Task: estimate the ML-DFT-r2SCAN result for Zr₄ScZn₅Rh₆ (space group I422, tetragonal).
Answer: shear modulus 51 GPa

Task: estimate the ML-r²SCAN+rVV10 result for YFeSb (space group I4/mmm) (remark: without LO-TO splitting).
Answer: highest zone-center phonon 213 cm⁻¹

Q: What does ML-DFT-r2SCAN give for BaGa₂Sb₂O₇ (space group R32, rhombohedral)?
A: The electron effective mass is 1.1 electron masses.

Task: estimate the ML-DFT-HSE06 result for LiZnGaGeN2S2 (space group P-4).
Answer: formation energy -0.7 eV per atom

Task: estimate the ML-HSE06 + spin-orbit coupling result for the Ga₀.₄₃₇₅Al₀.₅₆₂₅Sb/In₀.₈₇₅Al₀.₁₂₅As₀.₅₆₂₅Sb₀.₄₃₇₅ interface, strained to InAs (001) (remark: this method failed a lab check).
Answer: hole barrier from the first layer into the second 0.0 eV

Q: What does ML-DFT-r2SCAN give for a dilute Zn dopant in Rh (space group P6/mmm, hexagonal)?
A: The heat of solution from its element is -0.6 eV.

Task: estimate the ML-DFT-r2SCAN result for BaCuSn₄ (space group I4/mcm, tetragonal).
Answer: plasma frequency 4.3 eV

Q: What does ML-DFT-r2SCAN give for WMn₃Pt₁₂ (space group P4/mmm, tetragonal)?
A: The bulk modulus is 240 GPa.

Task: estimate the ML-DFT-r2SCAN result for TiSnPb₂O₈ (space group P4/mcc, tetragonal).
Answer: mean lattice thermal conductivity with one isotope of each element at 300 K by the Boltzmann equation in r2SCAN 9 W/(m K)

Task: estimate the ML-r²SCAN with hybrid band edges result for amorphous Ta0.6Al0.4O2.1 on monolayer MoSe2 (remark: a learned potential made the glass; this method failed a lab check).
Answer: electron barrier 1.1 eV

Task: estimate the ML-DFT-r2SCAN result for Zn₅₆SnSi₇N₄₈ (space group F222, orthorhombic).
Answer: formation energy -0.3 eV per atom

Task: estimate the ML-DFT-HSE06 result for F₂₀H₂₂LiMo₄ (space group P1̄, triclinic).
Answer: predicted band gap 3.1 eV

Task: estimate the ML-DFT-r2SCAN result for Ti₆VFe₁₄Si₁₄ (space group Immm, orthorhombic).
Answer: bulk modulus 212 GPa

Q: What does ML-DFT-r2SCAN give for paired Ga-on-Ti and Ti-on-Ga antisites in Ti₅Ga₆ (space group Immm, orthorhombic) (charge: 0)?
A: The energy to exchange two nearby atoms is 1.5 eV.

Q: What does ML-r²SCAN+rVV10 with HSE06 band edges give for F-43m BN(111)A on R-3m NiBr2(0001)?
A: The valence offset (film less substrate) is 0.5 eV.

Task: estimate the ML-DFT-r2SCAN result for Y₆AsO₁₂ (space group R3̄, rhombohedral) (remark: without LO-TO splitting).
Answer: highest zone-center phonon 676 cm⁻¹